Approximate values: calculated results with some random noise added.

For Au in Co at 550 K, we find the approximate r2SCAN meta-GGA lowest site segregation energy ΔE_seg to be about -1.54 eV.
The entry for S-doped Au at 600 K records the approximate r2SCAN meta-GGA lowest site segregation energy ΔE_seg as about -0.62 eV.
Approximate r2SCAN meta-GGA puts the lowest site segregation energy ΔE_seg for I-doped W at 700 K at about -3.0 eV.
The predicted lowest site segregation energy ΔE_seg for F-doped Ag at 850 K, using approximate r2SCAN meta-GGA, is about -1.1 eV.
Within the approximate r2SCAN meta-GGA approximation, the lowest site segregation energy ΔE_seg for Mo-doped Rh at 500 K takes the value -0.35 eV.
Applied to Sb-doped Ta at 750 K, approximate r2SCAN meta-GGA gives the lowest site segregation energy ΔE_seg as about -0.51 eV.
For Ta-doped Pd at 600 K, we find the approximate r2SCAN meta-GGA lowest site segregation energy ΔE_seg to be about -0.37 eV.
The approximate r2SCAN meta-GGA functional places the lowest site segregation energy ΔE_seg for Tl in Rh at 500 K at -1.18 eV.
Note on W-doped Cu at 400 K: lowest site segregation energy ΔE_seg with approximate r2SCAN meta-GGA is -0.51 eV.
For Ni-doped Cu at 400 K, approximate r2SCAN meta-GGA gives the lowest site segregation energy ΔE_seg as -0.03 eV.
Evaluating the lowest site segregation energy ΔE_seg for Si in Ta at 650 K with approximate r2SCAN meta-GGA gives -1.91 eV.
In approximate r2SCAN meta-GGA, the lowest site segregation energy ΔE_seg associated with Ta in Ir at 650 K is -0.23 eV.
The value we adopt for the approximate r2SCAN meta-GGA lowest site segregation energy ΔE_seg of Na in Pt at 550 K is -0.97 eV.
The approximate r2SCAN meta-GGA functional places the lowest site segregation energy ΔE_seg for P in Pd at 400 K at about -1.6 eV.
